| Formula | Space group | System | Method | Remark | Result |
|---|---|---|---|---|---|
| Cs3K3Be2P4 | P2/c | (010) surface | ML-r2SCAN+rVV10 | - | VBM depth below vacuum 1.8 eV |
| LaRh2/AlP(001) interface | - | - | ML-r2SCAN with HSE06 band edges | this method failed a lab check | n-type SBH 0.5 eV |
| In4Ga5As7P2 | P21/c | - | ML-r2SCAN+rVV10 | - | predicted electronic band gap 0.6 eV |
| AgSbH2Cl8 | C2/m | - | ML-r2SCAN+rVV10 | - | hole effective mass mh* 2.5 m₀ |
| Zr19C16As4 | P-3m1 | - | ML-r2SCAN+rVV10 | - | ΔHf -1.0 eV atom⁻¹ |
| 1L GeSe in contact with Pt(111) | - | - | ML-r2SCAN+rVV10 | - | unrelaxed interfacial cleavage energy 2.2 J m⁻² |
| ordered Cs0.5Li0.5VSi2O6 | C2/m | - | ML-HSE06 | - | predicted electronic band gap 3.3 eV |
| Na2Li2ZrS4 | P42/mcm | - | ML-r2SCAN+rVV10 | - | hole effective mass mh* 1.3 m₀ |
| ordered CuSn0.125Ge0.875Mo4 (001) surface | P42/mmc | - | ML-r2SCAN | - | work function φ 4.4 eV |
| Fd-3m LuIr2(111) on Amm2 BaTiO3(010) | - | - | ML-r2SCAN+rVV10 with HSE06 band edges | this method failed a lab check | n-type SBH 0.2 eV |
| Be3ZrO5 (111) surface | I4/mcm | - | ML-r2SCAN | - | surface formation energy 1.2 J m⁻² |
| amorphous Ge44Se23Te22S11 | - | - | ML-r2SCAN+rVV10 | a learned potential made the glass | mass density ρm 4.8 g/cc |
| SrHfxTi1−xO3 (x = 0.5)/YAlxLu1−xO3 (x = 0.5) heterojunction, coherently strained to (001)-oriented Sr0.5Pb0.5SnO3 | - | - | an ML model of a dielectric-dependent hybrid + SOC | this method failed a lab check | CBO (YAl0.5Lu0.5O3 relative to SrHf0.5Ti0.5O3) 2.3 eV |
| ordered In0.125Ga0.875Sb | F-43m | V_Ga (q = 0) center, Ga-rich | ML-r2SCAN+rVV10 | - | defect formation energy 1.9 eV |
| 1L TiS3 in contact with Pd(111) | - | - | ML-r2SCAN+rVV10 with HSE06 band edges | this method failed a lab check | n-type SBH 0.3 eV |
| Li7GaSn7Se15 (10-10) surface | P63/m | - | ML-r2SCAN | - | surface formation energy 0.2 J m⁻² |
| Sr2CuGe3 (11-21) surface | P6/mmm | - | ML-r2SCAN | - | surface formation energy 0.8 J m⁻² |
| NZP-type calcium titanium phosphate (0001) surface | - | - | ML-r2SCAN | - | surface formation energy 0.8 J m⁻² |
| Ru/β-Ga2O3(010) interface | - | - | ML-r2SCAN | - | specific interface energy γi 2.9 J m⁻² |
| Bi(0001) on B-ended Ta2B(001) (CuAl2 structure) | - | - | ML-r2SCAN+rVV10 | this method failed a lab check | separation work 1.3 J m⁻² |
| BaCu2GeS4 | P3121 | Sb on Ge's site, in the growth that favours it most | ML-r2SCAN with HSE06 band edges | further charges may be stable | formation energy with the Fermi level at midgap 1.2 eV |
| crystalline AlNiN2 on an amorphous Al2O3 substrate | - | - | ML-r2SCAN | a learned potential made the glass | work of separation with slabs frozen at the interface geometry 1.9 J m⁻² |
| Sc3AgN (100) surface | P4/mbm | - | ML-r2SCAN | - | surface formation energy 1.5 J m⁻² |
| amorphous Si–Al–Sc–O (19.2 at.% Si, 12.3 at.% Al, 4.7 at.% Sc and 63.8 at.% O) | - | - | an ML model of a learned potential | - | ρ_mass 2.5 g/cc |
| potassium neodymium double tungstate (110) surface | C2/m | from the bulk band edges | ML-HSE06 | 4f levels left out | VBM depth below vacuum 7.1 eV |
| amorphous Ge–W–Ti–La–O (19 at.% Ge, 7.8 at.% W, 2.2 at.% Ti, 2.2 at.% La and 68.9 at.% O) | - | - | ML-r2SCAN | a learned potential made the glass | εs 8 |
| ZrSi2/GaSb(001) interface | - | - | ML-r2SCAN | - | specific interface energy γi 0.4 J m⁻² |
| Fddd RuGa2(111) on Fd-3m Ge(100), fit 2 | - | - | ML-r2SCAN+rVV10 with HSE06 band edges | - | VBO (RuGa2 relative to Ge) 0.2 eV |
| Eu4B4O11F2 | R-3m | - | ML-r2SCAN | - | conduction-band effective mass 19 m₀ |
| AcMoO4Br | C2/m | Ac on Br's site | ML-r2SCAN with HSE06 band edges | further charges may be stable | E(1+/0) - E_VBM 2.5 eV |
| R32 Ni3S2(01-12) on P4/nmm NaMgAs(001) | - | - | ML-r2SCAN+rVV10 | this method failed a lab check | ideal work of separation (W_sep) 0.9 J m⁻² |
| VAu4Sb3 (010) surface | Cmmm | - | ML-r2SCAN | - | H adsorption energy (r2SCAN) 0.2 eV |